Estimates for ideal, clean interfaces

| compound | functional | remark | result |
|---|---|---|---|
| P63/mmc Ru(0001) on I4/mmm Pt2Si(112) | estimated r2SCAN+rVV10 | - | interface separation energy 3.89 J/m^2 |
| P6/mmm NdGa2(0001) on I4/mmm TiAl3(112) | estimated r2SCAN+rVV10 | - | interface separation energy 2.53 J/m^2 |
| Nb(110)/PbWO4(101) interface | estimated r2SCAN+rVV10 | this method failed a lab check: a work of adhesion's change between two substrates | work of interfacial separation per unit area 1.14 J/m^2 |
| film of Ti2N(110) on PdHg(101) | estimated r2SCAN+rVV10 | - | interface separation energy 3.26 J/m^2 |
| Rh(111)/C54-type TiSi2(111) interface | estimated r2SCAN+rVV10 | this method has passed no lab check, and failed one on pairs that react | work of interfacial separation per unit area 4.55 J/m^2 |
| P63/mcm Y5Ge3(10-10) on I4/mmm Cs2HgO2(001) | estimated r2SCAN+rVV10 | this method failed a lab check: work of separation | interface separation energy 1.16 J/m^2 |
| film of RuB2(110) on NaTmS2(10-14) | estimated r2SCAN+rVV10 | this method failed a lab check: work of separation | interface separation energy 1.34 J/m^2 |
| Fm-3m CaSe(100) on P-3m1 Ba3MgNb2O9(10-12) | estimated r2SCAN+rVV10 | - | interface separation energy 0.89 J/m^2 |
| film of Cu(100) on TiO2(112) [I41/amd] | estimated r2SCAN+rVV10 | this method failed a lab check: work of separation | interface separation energy 0.84 J/m^2 |
| film of PbS(111) on RbDyS2(0001) | estimated r2SCAN+rVV10 | - | interface separation energy 0.84 J/m^2 |
| film of GaPO4(10-12) on NaH(100) | estimated r2SCAN+rVV10 | - | interface separation energy 1.17 J/m^2 |
| film of Ni3P(101) on Ta(110) | estimated r2SCAN+rVV10 | - | interface separation energy 4.58 J/m^2 |
| film of FePt(101) on Sr2NI(0001) | estimated r2SCAN+rVV10 | this method failed a lab check: work of separation | interface separation energy 0.32 J/m^2 |
| film of NbRh3(110) on MgAl2O4(111) | estimated r2SCAN+rVV10 | this method failed a lab check: work of separation | interface separation energy 2.87 J/m^2 |
| film of RuB2(110) on Pb2ZrTiO6(100) [perovskite (110)] | estimated r2SCAN+rVV10 | this method failed a lab check: work of separation | interface separation energy 2.09 J/m^2 |
| P63/mmc Pm(0001) on Cmcm ZrSi2(001) | estimated r2SCAN+rVV10 | - | interface separation energy 2.74 J/m^2 |
| film of ZrOS(110) on LaOF(100) | estimated r2SCAN+rVV10 | - | interface separation energy 2.03 J/m^2 |
| film of trigonal GeO2(10-10) on SiS2(100) | estimated r2SCAN+rVV10 | - | interface separation energy 0.75 J/m^2 |
| film of LaPd3(100) on Cu2SnTe3(010) | estimated r2SCAN+rVV10 | - | interface separation energy 1.89 J/m^2 |
| film of Ti5Te4(100) on ZrSiSe(001) | estimated r2SCAN+rVV10 | - | interface separation energy 0.24 J/m^2 |
| film of Ta2Ni(101) on Ti2AlC(0001) | estimated r2SCAN+rVV10 | - | interface separation energy 4.4 J/m^2 |
| film of Ru(10-10) on NbAs2(001) | estimated r2SCAN+rVV10 | - | interface separation energy 4.34 J/m^2 |
| film of AgScSe2(10-12) on BPO4(100) | estimated r2SCAN+rVV10 | - | interface separation energy 0.31 J/m^2 |
| film of Ge(110) on K2PdCl6(110) | estimated r2SCAN+rVV10 | - | interface separation energy 1.19 J/m^2 |